Surrogate-model predictions

| Formula | Symmetry | Case | Functional | Migration barrier [eV] |
|---|---|---|---|---|
| 4H-SiC | P6$_3$mc | copper interstitial migration, doubly positive | ML-predicted r²SCAN | 1.7 |
| ZnTe | - | aluminum interstitial migration, singly positive | ML-predicted r²SCAN | 1.01 |
| Ir | Fm-3m | B migration by the interstitial mechanism, fcc | ML-r²SCAN | 1.44 |
| wurtzite BeO | P6$_3$mc | germanium interstitial migration, doubly negative | ML-r²SCAN | 1.64 |
| CdTe | - | bromine interstitial migration, singly positive | ML-estimated r²SCAN | 0.6 |
| rutile SnO$_2$ | P4$_2$/mnm | zirconium interstitial migration, doubly positive | estimated HSE | 1.42 |
| YF3 | Pnma | Br migration by the interstitial mechanism, orthorhombic, charge +1 | ML-estimated HSE | 0.97 |
| GaAs | - | nickel–vacancy pair moving on the gallium sublattice, net charge 0 | surrogate r²SCAN | 2.17 |
| garnet Al$_5$Y$_3$O$_{12}$ | Ia-3d | vanadium interstitial migration, doubly positive | surrogate r²SCAN | 1.14 |
| ZnS | F-43m | Si migration by the interstitial mechanism, zinc-blende, charge +4 | ML-predicted r²SCAN | 2.14 |
| bulk 2H-WS$_2$ | P6$_3$/mmc | beryllium interstitial migration, doubly positive | surrogate r²SCAN | 0.65 |
| θ-Al$_2$O$_3$ | C2/m | rhenium–vacancy pair moving on the aluminum sublattice, singly positive | ML-r²SCAN | 3.42 |
| zinc blende BN | F-43m | palladium interstitial migration, doubly positive | ML-estimated r²SCAN | 1.91 |
| GaN | P63mc | Fe migration by the vacancy mechanism, wurtzite, on Ga's site, paired with a vacancy of Ga, charge -2 | ML-predicted r²SCAN | 2.22 |
| AlN | P63mc | Ta migration by the interstitial mechanism, wurtzite, charge +5 | ML-predicted r²SCAN | 2.19 |
| ZrO2 | P21/c | As migration by the vacancy mechanism, monoclinic, on O's site, paired with a vacancy of O, charge -1 | ML-predicted r²SCAN | 2.86 |
| TaN | P-6m2 | W migration by the vacancy mechanism, WC-type, on N's site, paired with a vacancy of N | ML-r²SCAN | 5 |
| GaSb | F-43m | Hf migration by the vacancy mechanism, zinc-blende, on Ga's site, paired with a vacancy of Ga, charge -2 | surrogate r²SCAN | 2 |
| monoclinic HfO$_2$ | P2$_1$/c | iodine interstitial migration, singly negative | surrogate HSE | 1.66 |
| GaP | F-43m | Au migration by the interstitial mechanism, zinc-blende, charge +1 | estimated r²SCAN | 0.53 |
| fluorite-type NiSi$_2$ | Fm-3m | lithium–vacancy pair moving on the nickel sublattice | estimated r²SCAN | 3.24 |
| tetragonal TiSrO$_3$ | I4/mcm | iodine interstitial migration, singly negative | ML-estimated r²SCAN | 1.46 |
| tetragonal SnO | P4/nmm | platinum interstitial migration, singly positive | ML-r²SCAN | 0.81 |
| ZnSe | - | silicon–vacancy pair moving on the zinc sublattice, net charge 0 | estimated HSE | 2.08 |